# A fitted model's guesses (not first-principles results)

SiO2–Y2O3–B2O3–La2O3 glass (59.2 mol% SiO2, 21.8 mol% Y2O3, 11.3 mol% B2O3, 7.7 mol% La2O3) by ML-r2SCAN+rVV10 (remark: a learned potential made the glass) => volumetric mass density 3.86 g/cm3
Fe69Zr10Si14P7 glass (at.%) by ML-r2SCAN (remark: a learned potential made the glass) => volumetric mass density 6.89 g/cm3
B2O3–ZrO2–Al2O3 glass (46.3 mol% B2O3, 37.4 mol% ZrO2, 16.3 mol% Al2O3) by ML-r2SCAN+rVV10 (remark: a learned potential made the glass) => volumetric mass density 3.16 g/cm3
Ga27Si18Se28S27 glass (at.%) by ML-r2SCAN+rVV10 (remark: a learned potential made the glass) => volumetric mass density 3.60 g/cm3
ZrO2–Y2O3–La2O3–B2O3 glass (54 mol% ZrO2, 20.4 mol% Y2O3, 14.6 mol% La2O3, 10.9 mol% B2O3) by ML-r2SCAN+rVV10 (remark: a learned potential made the glass) => volumetric mass density 5.29 g/cm3
amorphous Sb16Te73S11 by ML-r2SCAN+rVV10 (remark: a learned potential made the glass) => volumetric mass density 5.57 g/cm3
amorphous Ti60Ba22S11B7 oxide by ML-r2SCAN+rVV10 (remark: a learned potential made the glass) => volumetric mass density 4.10 g/cm3
HfO2–Al2O3–SiO2 glass (89 mol% HfO2, 4.7 mol% Al2O3, 6.3 mol% SiO2) by ML-r2SCAN+rVV10 (remark: a learned potential made the glass) => volumetric mass density 8.65 g/cm3
amorphous Ni62Fe23B15 by ML-r2SCAN (remark: a learned potential made the glass) => volumetric mass density 8.26 g/cm3
ZrO2–Ta2O5–SiO2 glass (79.1 mol% ZrO2, 13 mol% Ta2O5, 7.9 mol% SiO2) by ML-r2SCAN+rVV10 (remark: a learned potential made the glass) => volumetric mass density 5.96 g/cm3
Ga14Ge53S33 glass (at.%) by ML-r2SCAN+rVV10 (remark: a learned potential made the glass) => volumetric mass density 4.30 g/cm3
Al2O3–Bi2O3–ZrO2 glass (43.1 mol% Al2O3, 19.5 mol% Bi2O3, 37.4 mol% ZrO2) by ML-r2SCAN+rVV10 (remark: a learned potential made the glass) => volumetric mass density 5.44 g/cm3
SnO2–ZrO2–In2O3–Al2O3 glass (60.5 mol% SnO2, 23.3 mol% ZrO2, 9.9 mol% In2O3, 6.4 mol% Al2O3) by ML-r2SCAN+rVV10 (remark: a learned potential made the glass) => volumetric mass density 6.11 g/cm3
ZrO2–La2O3–Ta2O5–HfO2 glass (73.3 mol% ZrO2, 11 mol% La2O3, 5.2 mol% Ta2O5, 10.5 mol% HfO2) by ML-r2SCAN+rVV10 (remark: a learned potential made the glass) => volumetric mass density 6.29 g/cm3
amorphous Bi52S48 oxide by ML-r2SCAN+rVV10 (remark: a learned potential made the glass) => volumetric mass density 5.98 g/cm3
amorphous Zn48As33W19 oxide by ML-r2SCAN+rVV10 (remark: a learned potential made the glass) => volumetric mass density 5.37 g/cm3